ML-r2SCAN gives MnSe4TiZn (Cm, no. 8) (calculated at 300 K) a median phonon lifetime (heat-carrying modes) of 8.6 ps.
ML-r2SCAN+rVV10 predicts that Ba2MgTeSe2 (Pnma) (at 300 K) has a median phonon lifetime (heat-carrying modes) of 10.3 ps.
ML-r2SCAN+U predicts that AsEu2Mo2NiO13Sn (Cm, no. 8) (calculated at 300 K) has a median phonon lifetime (heat-carrying modes) of 6.8 ps.
ML-r2SCAN gives CN2O2Tm2 (P-3m1, no. 164) (calculated at 300 K) a median phonon lifetime (heat-carrying modes) of 10.1 ps.
ML-r2SCAN+U gives MnO6Sn2 (P42/mnm, no. 136) (calculated at 300 K) a median phonon lifetime (heat-carrying modes) of 23.1 ps.
ML-r2SCAN predicts that Nd2Sn2O7 (Fd-3m) (at 300 K) has a median phonon lifetime (heat-carrying modes) of 24.0 ps.
ML-r2SCAN+rVV10 gives As2Se5 (C2/c, no. 15) (calculated at 300 K) a median phonon lifetime (heat-carrying modes) of 3.48 ps.
ML-r2SCAN gives AlNa3O3 (P21/c, no. 14) (calculated at 300 K) a median phonon lifetime (heat-carrying modes) of 4.07 ps.
ML-r2SCAN+U predicts that CsHfO3Rb (P21/m, no. 11) (calculated at 300 K) has a median phonon lifetime (heat-carrying modes) of 3.14 ps.
ML-r2SCAN+rVV10 gives AgGaGeTe4 (I-4) (at 300 K) a median phonon lifetime (heat-carrying modes) of 34.0 ps.
ML-r2SCAN+U+rVV10 gives Br3In (R-3, no. 148) (calculated at 300 K) a median phonon lifetime (heat-carrying modes) of 11.0 ps.
ML-r2SCAN+rVV10 gives AsMgSbSr2 (Cmc21, no. 36) (calculated at 300 K) a median phonon lifetime (heat-carrying modes) of 12.8 ps.
ML-r2SCAN predicts that TiGeO4 (I-4m2) (at 300 K) has a median phonon lifetime (heat-carrying modes) of 9.9 ps.
ML-r2SCAN predicts that SrTi4(AsO4)6 (P-1) (at 300 K) has a median phonon lifetime (heat-carrying modes) of 1.23 ps.
ML-r2SCAN predicts that Br3NY2 (Pbcn, no. 60) (calculated at 300 K) has a median phonon lifetime (heat-carrying modes) of 2.41 ps.
ML-r2SCAN+rVV10 gives O3S4Te2Zn9 (I41md, no. 109) (calculated at 300 K) a median phonon lifetime (heat-carrying modes) of 36.8 ps.